A fitted model's guesses for materials that may not exist (not calculations)

We ran ML-DFT (r2SCAN) on ZnSi$_{2}$HgN$_{4}$ (Cc, No. 9) and found that its shear modulus is 101 GPa.
When CrCoIr$_{2}$ (Amm2, No. 38) is calculated with ML-DFT (r2SCAN), the shear modulus is 140 GPa.
We ran ML-DFT (r2SCAN) on SrPb$_{4}$O$_{8}$ (P-1, No. 2) and found that its shear modulus is 28 GPa.
We ran ML-DFT (r2SCAN) on Y$_{3}$Sb$_{3}$PdPtAg (P-6, No. 174) and found that its shear modulus is 40 GPa.
When CaNb2O4 (Pbcm) is calculated with ML-DFT (r2SCAN), the shear modulus is 91 GPa.
When BaGd$_{14}$Y (Amm2, No. 38) is calculated with ML-DFT (r2SCAN), the shear modulus is 19 GPa.
When Cs$_{5}$Gd$_{3}$Dy$_{2}$Cd$_{5}$Te$_{15}$ (Cmcm, No. 63) is calculated with ML-r2SCAN+rVV10, the shear modulus is 15 GPa.
We ran ML-DFT (r2SCAN) on ScSi$_{3}$C$_{3}$ (C2/m, No. 12) and found that its shear modulus is 132 GPa.
We ran ML-DFT (r2SCAN) on V$_{2}$RhC (R3m, No. 160) and found that its shear modulus is 119 GPa.
We ran ML-DFT (r2SCAN) on Mg$_{2}$In (P6$_{3}$mc, No. 186) and found that its shear modulus is 17 GPa.
When AsAg$_{4}$In (F-43m, No. 216) is calculated with ML-DFT (r2SCAN), the shear modulus is 18 GPa.
We ran ML-DFT (r2SCAN) on Li$_{2}$Y$_{5}$Si$_{3}$S$_{10}$F$_{9}$ (R3m, No. 160) and found that its shear modulus is 27 GPa.
We ran ML-DFT (r2SCAN) on Al$_{9}$Ni$_{3}$PtRh$_{3}$ (I4mm, No. 107) and found that its shear modulus is 82 GPa.
When SrLa$_{14}$Ta (P4/mmm, No. 123) is calculated with ML-DFT (r2SCAN), the shear modulus is 14 GPa.
When Ba$_{2}$PdO$_{4}$ (I4/mmm, No. 139) is calculated with ML-DFT (r2SCAN), the shear modulus is 51 GPa.
We ran ML-DFT (r2SCAN) on ZnNb3As6 (P6322) and found that its shear modulus is 66 GPa.